compound & symmetry & system & method & remark & result \\
\hline
YNbO4 & C2/c & interstitial N, in the growth that favours it most & ML-r2SCAN with HSE06 band edges & further charges may be stable & defect formation energy E^f for a mid-gap Fermi level 5.2 eV \\
RbHoO2 & R-3m & Rb on Ho's site, in the growth that favours it most & ML-r2SCAN with HSE06 band edges & further charges may be stable & defect formation energy E^f for a mid-gap Fermi level 0.5 eV \\
Ra2 S10 Si2 Sn1 Ti1 & #2 & point defect V$_{\mathrm{Ra}}$, growth conditions giving the lowest defect formation energy & ML-r2SCAN with HSE06 band edges & further charges may be stable & defect formation energy E^f for a mid-gap Fermi level 1.5 eV \\
arsenopyrite-type RhSb$_2$ & - & point defect Te$_{\mathrm{Sb}}$, growth conditions giving the lowest defect formation energy & ML-r2SCAN with HSE06 band edges & further charges may be stable & defect formation energy E^f for a mid-gap Fermi level 0.2 eV \\
MgBeSn2As4 & I-4 & Ir on Sn's site & an ML model of the study of a defect (r2SCAN+rVV10, against HSE06's band edges) & further charges may be stable & defect formation energy at mid-gap under the most favorable growth conditions 2.9 eV \\
As3 Ge2 Mg2 P1 & #5 & point defect Sc$_{\mathrm{Ge}}$ & an ML model of the study of a defect (r2SCAN, against HSE06's band edges) & further charges may be stable & defect formation energy at mid-gap under the most favorable growth conditions 1.9 eV \\
La5 N1 O2 S4 & #12 & point defect Sc$_{\mathrm{La}}$, growth conditions giving the lowest defect formation energy & ML-r2SCAN with HSE06 band edges & further charges may be stable & defect formation energy E^f for a mid-gap Fermi level 0.9 eV \\
Al1 P5 Zn2 & #82 & point defect Al$_{\mathrm{i}}$, growth conditions giving the lowest defect formation energy & ML-r2SCAN+rVV10 with HSE06 band edges & further charges may be stable & defect formation energy E^f for a mid-gap Fermi level 3.3 eV \\
Ca3 Ge2 Sr1 & #26 & point defect Li$_{\mathrm{Sr}}$, growth conditions giving the lowest defect formation energy & ML-r2SCAN with HSE06 band edges & further charges may be stable & defect formation energy E^f for a mid-gap Fermi level 0.5 eV \\
Be2 O1 S1 & #8 & point defect S$_{\mathrm{O}}$, growth conditions giving the lowest defect formation energy & ML-r2SCAN with HSE06 band edges & further charges may be stable & defect formation energy E^f for a mid-gap Fermi level 1.9 eV \\
Mg2 Si1 & #225 & point defect Pt$_{\mathrm{Mg}}$, growth conditions giving the lowest defect formation energy & ML-r2SCAN with HSE06 band edges & further charges may be stable & defect formation energy E^f for a mid-gap Fermi level 2.4 eV \\
wurtzite-stannite Cu$_2$CdSiS$_4$ & - & point defect Li$_{\mathrm{Cd}}$, growth conditions giving the lowest defect formation energy & ML-r2SCAN with HSE06 band edges & further charges may be stable & defect formation energy E^f for a mid-gap Fermi level -0.2 eV \\
MgCd3Se4 & Amm2 & interstitial Cd, in the growth that favours it most & ML-r2SCAN+rVV10 with HSE06 band edges & further charges may be stable & defect formation energy E^f for a mid-gap Fermi level 0.8 eV \\
InSb & F-43m & interstitial Se & an ML model of the study of a defect (r2SCAN, against HSE06's band edges) & further charges may be stable & defect formation energy at mid-gap under the most favorable growth conditions 1.8 eV \\
CaGeSi3O9 & P-6c2 & Ge on Si's site, in the growth that favours it most & ML-r2SCAN with HSE06 band edges & further charges may be stable & defect formation energy E^f for a mid-gap Fermi level 0.4 eV \\
Se3 Te1 Zn4 & #215 & point defect O$_{\mathrm{Te}}$, growth conditions giving the lowest defect formation energy & ML-r2SCAN+rVV10 with HSE06 band edges & further charges may be stable & defect formation energy E^f for a mid-gap Fermi level 1.0 eV \\
O2 Si1 & #15 & point defect H$_{\mathrm{i}}$ & an ML model of the study of a defect (r2SCAN, against HSE06's band edges) & further charges may be stable & defect formation energy at mid-gap under the most favorable growth conditions 2.0 eV \\
Ag2 Al1 B1 Se4 & #82 & point defect Be$_{\mathrm{Al}}$, growth conditions giving the lowest defect formation energy & ML-r2SCAN with HSE06 band edges & further charges may be stable & defect formation energy E^f for a mid-gap Fermi level -0.2 eV \\
As12 Ge7 Mg8 P4 Sn1 & #1 & point defect Ge$_{\mathrm{Mg}}$, growth conditions giving the lowest defect formation energy & ML-r2SCAN+rVV10 with HSE06 band edges & further charges may be stable & defect formation energy E^f for a mid-gap Fermi level 1.2 eV \\
Ba1 La2 O4 & #156 & point defect K$_{\mathrm{Ba}}$, growth conditions giving the lowest defect formation energy & ML-r2SCAN with HSE06 band edges & further charges may be stable & defect formation energy E^f for a mid-gap Fermi level -0.5 eV \\
Cu2 Li1 P1 S4 & #31 & point defect Mg$_{\mathrm{Cu}}$ & an ML model of the study of a defect (r2SCAN, against HSE06's band edges) & further charges may be stable & defect formation energy at mid-gap under the most favorable growth conditions 1.3 eV \\
Be1 Cd1 Te2 & #33 & point defect V$_{\mathrm{Cd}}$, growth conditions giving the lowest defect formation energy & ML-r2SCAN with HSE06 band edges & further charges may be stable & defect formation energy E^f for a mid-gap Fermi level 0.1 eV \\
Ca1 Sc2 Se4 & #10 & point defect H$_{\mathrm{i}}$ & an ML model of the study of a defect (r2SCAN+rVV10, against HSE06's band edges) & further charges may be stable & defect formation energy at mid-gap under the most favorable growth conditions 1.4 eV \\
Ge & Fd-3m & Co on Ge's site & an ML model of the study of a defect (r2SCAN, against HSE06's band edges) & further charges may be stable & defect formation energy at mid-gap under the most favorable growth conditions 1.9 eV \\
Ba1 O7 W2 & #139 & point defect O$_{\mathrm{i}}$, growth conditions giving the lowest defect formation energy & ML-r2SCAN with HSE06 band edges & further charges may be stable & defect formation energy E^f for a mid-gap Fermi level 2.1 eV \\
Ba3Ca4S7 & Immm & S vacancy, in the growth that favours it most & ML-r2SCAN with HSE06 band edges & further charges may be stable & defect formation energy E^f for a mid-gap Fermi level -1.0 eV \\
As4 Ga2 Si1 Zn1 & #121 & point defect Cu$_{\mathrm{Ga}}$, growth conditions giving the lowest defect formation energy & ML-r2SCAN with HSE06 band edges & further charges may be stable & defect formation energy E^f for a mid-gap Fermi level 0.5 eV \\
Li2 Na1 S4 V1 & #160 & point defect Na$_{\mathrm{i}}$, growth conditions giving the lowest defect formation energy & ML-r2SCAN with HSE06 band edges & further charges may be stable & defect formation energy E^f for a mid-gap Fermi level 0.2 eV \\
I1 O1 Rb3 & #221 & point defect V$_{\mathrm{Rb}}$ & an ML model of the study of a defect (r2SCAN+rVV10, against HSE06's band edges, with one trapped carrier's self-interaction removed) & further charges may be stable & defect formation energy at mid-gap under the most favorable growth conditions 0.7 eV \\
As1 Be2 P3 Si2 & #5 & point defect H$_{\mathrm{i}}$ & an ML model of the study of a defect (r2SCAN, against HSE06's band edges) & further charges may be stable & defect formation energy at mid-gap under the most favorable growth conditions 1.9 eV \\
Ge1 N2 P1 Th1 Zn1 & #156 & point defect V$_{\mathrm{P}}$, growth conditions giving the lowest defect formation energy & ML-r2SCAN with HSE06 band edges & further charges may be stable & defect formation energy E^f for a mid-gap Fermi level 1.8 eV \\
As3 Dy15 O30 Sb2 & #148 & point defect N$_{\mathrm{O}}$ & an ML model of the study of a defect (r2SCAN, against HSE06's band edges) & further charges may be stable & defect formation energy at mid-gap under the most favorable growth conditions 2.1 eV \\